Surrogate-model predictions:

compound	space group	case	functional	remark	result
Ge2NiTi	P4/nmm, no. 129	(001) surface	ML-r2SCAN	-	WF 4.72 eV
VB2(10-11) on a SrCO3(101) substrate	-	-	ML-r2SCAN+rVV10 with HSE06 band edges	this method failed a lab check	E_c − E_F at the interface 2.84 eV
a-Si16.3Al15.1La8.3O45.9N14.5	-	-	ML-r2SCAN	a learned potential made the glass	static dielectric constant 11.3
Fm-3m K2SiF6(111) on P63/mmc Zn(0001)	-	-	ML-r2SCAN+rVV10	this method failed a lab check	work of separation W_sep 0.27 J/m²